orthorhombic YSbGe$_2$ in Cmcm | ML-r2SCAN meta-GGA | (ρλ)_max (worst transport axis): 72 ×10⁻¹⁶ Ω m²
monoclinic Ag$_3$Y$_2$TcO$_6$ in C2/m | ML-r²SCAN shifted to the HSE06 gap | birefringence at a wavelength of 589 nm: 0.36
Zr5Si in P42/mnm | ML-r2SCAN meta-GGA | universal anisotropy: 1.09
AlZn10Ag6Rh3 in Pmmm | ML-r2SCAN meta-GGA | root-mean-square Fermi velocity: 7.61 ×10⁵ m/s
monoclinic CuYF$_5$ in C2/c | ML-r²SCAN+rVV10 shifted to the HSE06 gap | direct optical absorption onset E$_{onset}$ at 1 μm⁻¹: 5.40 eV
Pd (111) on top of Sn-terminated Ti$_2$SnC (0001) | ML-r²SCAN+rVV10 | interface spacing: 2.24 Å
rhombohedral La$_2$Pt$_6$SiAl in R-3m | ML-r2SCAN meta-GGA | absorption cross section per unit volume of a small sphere in water from 700 to 1350 nm: 5.40 μm²/μm³
NaLiBe2As2 in P4/nmm | ML-r2SCAN meta-GGA | isochoric specific heat capacity (298 K): 0.636 J g⁻¹ K⁻¹
tetragonal BeBaGe$_2$P$_4$ in I-4 | ML-r2SCAN meta-GGA | highest longitudinal-optic mode frequency at the Brillouin zone centre: 520 1/cm
Tl2SiS3 in P21/c | ML-r²SCAN+rVV10 | Young modulus: 22.3 GPa
trigonal BaMgZn$_2$Cu$_2$Ag$_{13}$ in P3m1 | ML-r2SCAN meta-GGA | minimum principal-axis bare plasma energy ħω_p,min: 4.62 eV
orthorhombic La$_2$TiC in Immm | ML-r²SCAN+rVV10 | product of resistivity and electron mean free path along the most favourable axis: 16.8 ×10⁻¹⁶ Ω m²
triclinic C$_{10}$H$_9$BrO$_6$Ga in P-1 | ML-r²SCAN+rVV10 | energy spacing of the two uppermost valence bands: 0.100 eV
Pt (111) on top of α-cristobalite-structured SiO$_2$ (111) | ML-r²SCAN+rVV10 | interface spacing: 2.10 Å
hexagonal Ta$_6$CoAs$_2$ in P-62m | ML-r2SCAN meta-GGA | J$_s$: 0.043 T
BaIr2Sn3 in Cmcm | ML-r2SCAN meta-GGA | optical reflectivity R at 650 nm: 47.6 %